Al3Sc(111) on W2C(111) (ζ-Fe2N structure)
functional: ML-r2SCAN+rVV10
remark: this method failed a lab check
work of separation (WoS): 3.12 J/m²

Pd(111) on CaTiO3(001) (orthorhombic perovskite structure)
functional: ML-r2SCAN+rVV10
remark: this method failed a lab check
work of separation (WoS): 1.13 J/m²

Ag (001) on YOF (0001)
functional: ML-r2SCAN+rVV10
remark: this method failed a lab check
work of separation (WoS): 0.44 J/m²

TiAl (101) on KMgF₃ (110)
functional: ML-r2SCAN+rVV10
remark: this method failed a lab check
work of separation (WoS): 0.80 J/m²

Pd (111) on PbO (001)
functional: ML-r2SCAN+rVV10
remark: this method failed a lab check
work of separation (WoS): 1.30 J/m²

Pt (001) on TiSi-ended Ti₅Si₃ (0001)
functional: ML-r2SCAN+rVV10
remark: this method failed a lab check
work of separation (WoS): 5.34 J/m²

CuPd (110) on LaAlO₃ (10−14)
functional: ML-r2SCAN+rVV10
remark: this method failed a lab check
work of separation (WoS): 1.38 J/m²

W (110) on B-ended AlB₂ (10−14)
functional: ML-r2SCAN+rVV10
remark: this method failed a lab check
work of separation (WoS): 4.27 J/m²

Sr(001) on Na2O(111) (antifluorite structure)
functional: ML-r2SCAN+rVV10
remark: this method failed a lab check
work of separation (WoS): 0.39 J/m²

CuZn (110) on TiSi (110)
functional: ML-r2SCAN+rVV10
remark: this method failed a lab check
work of separation (WoS): 2.53 J/m²

Y (0001) on WB (110)
functional: ML-r2SCAN+rVV10
remark: this method failed a lab check
work of separation (WoS): 3.52 J/m²

Pb(001) on MgTiO3(10−14) (ilmenite structure)
functional: ML-r2SCAN+rVV10
remark: this method failed a lab check
work of separation (WoS): 0.40 J/m²

Sn (100) on BeAl₂O₄ (101)
functional: ML-r2SCAN+rVV10
remark: this method failed a lab check
work of separation (WoS): 0.63 J/m²

Rh (001) on Ta-ended tungsten carbide-type TaN (10−11)
functional: ML-r2SCAN+rVV10
remark: this method failed a lab check
work of separation (WoS): 5.63 J/m²

Cr (110) on Ni₂Si (210)
functional: ML-r2SCAN+rVV10
remark: this method failed a lab check
work of separation (WoS): 4.24 J/m²

Re (0001) on W-ended W₂B (001)
functional: ML-r2SCAN+rVV10
remark: this method failed a lab check
work of separation (WoS): 6.06 J/m²